melt-quenched amorphous La0.95Ba0.05O1.225N0.167 by ML-r2SCAN+rVV10 (remark: a learned potential made the glass) => formation energy -3.29 eV/atom
melt-quenched amorphous In2O3–SnO2–Ga2O3 (29.5 mol% In2O3, 48.5 mol% SnO2, 22 mol% Ga2O3) by ML-r2SCAN+rVV10 (remark: a learned potential made the glass) => formation energy -1.83 eV/atom
melt-quenched amorphous Hf10Sb59Te31 (at.%) by ML-r2SCAN+rVV10 (remark: a learned potential made the glass) => formation energy -0.09 eV/atom
amorphous Si₀.₈₄Zn₀.₀₈B₀.₀₅Ta₀.₀₃OxNy (N/(N+O) = 0.77) by ML-r2SCAN+rVV10 (remark: a learned potential made the glass) => formation energy -1.39 eV/atom
melt-quenched amorphous Sn48Sb23Se29 (at.%) by ML-r2SCAN+rVV10 (remark: a learned potential made the glass) => formation energy -0.08 eV/atom
melt-quenched amorphous Mg20Te27S53 (at.%) by ML-r2SCAN+rVV10 (remark: a learned potential made the glass) => formation energy -0.42 eV/atom
amorphous Si24Te68S8 by ML-r2SCAN+rVV10 (remark: a learned potential made the glass) => formation energy -0.04 eV/atom
amorphous Ge21Se40S39 by ML-r2SCAN+rVV10 (remark: a learned potential made the glass) => formation energy -0.12 eV/atom
melt-quenched amorphous Co38Zr11B7N44 (at.%) by ML-r2SCAN (remark: a learned potential made the glass) => formation energy -0.29 eV/atom
melt-quenched amorphous (SnO2)0.837(Ga2O3)0.093(Ta2O5)0.07 by ML-r2SCAN+rVV10 (remark: a learned potential made the glass) => formation energy -1.94 eV/atom
melt-quenched amorphous (SiO2)0.701(La2O3)0.299 by ML-r2SCAN+rVV10 (remark: a learned potential made the glass) => formation energy -3.40 eV/atom
amorphous H60Al33Zr7 oxynitride with 39% N by ML-r2SCAN+rVV10 (remark: a learned potential made the glass) => formation energy -1.85 eV/atom
amorphous Ca90B10 oxide by ML-r2SCAN+rVV10 (remark: a learned potential made the glass) => formation energy -2.98 eV/atom
amorphous Al63Si18Hf19 oxide by ML-r2SCAN+rVV10 (remark: a learned potential made the glass) => formation energy -3.27 eV/atom
amorphous Si62Sr25B13 oxynitride with 19% N by ML-r2SCAN+rVV10 (remark: a learned potential made the glass) => formation energy -2.64 eV/atom
amorphous Al37Ga31Zn20Mg12 oxide by ML-r2SCAN+rVV10 (remark: a learned potential made the glass) => formation energy -2.49 eV/atom
a-Fe87B7P6 (at.%) by ML-r2SCAN (remark: a learned potential made the glass) => formation energy 0.03 eV/atom
amorphous H63Zr16Si14O7 at 2.254 g/cm³ by ML-r2SCAN+rVV10 (remark: a learned potential made the glass) => formation energy -0.51 eV/atom
amorphous Y89H11 at 2.167 g/cm³ by ML-r2SCAN+rVV10 (remark: a learned potential made the glass) => formation energy -0.02 eV/atom
melt-quenched amorphous Ge8Te54Se38 (at.%) by ML-r2SCAN+rVV10 (remark: a learned potential made the glass) => formation energy 0.04 eV/atom
melt-quenched amorphous Hf53Te20S27 (at.%) by ML-r2SCAN+rVV10 (remark: a learned potential made the glass) => formation energy -1.00 eV/atom
melt-quenched amorphous Ge33Sb23Te17Se27 (at.%) by ML-r2SCAN+rVV10 (remark: a learned potential made the glass) => formation energy -0.02 eV/atom
amorphous B86N14 oxide by ML-r2SCAN+rVV10 (remark: a learned potential made the glass) => formation energy -2.42 eV/atom
amorphous Ba93Mo7 oxide by ML-r2SCAN+rVV10 (remark: a learned potential made the glass) => formation energy -2.78 eV/atom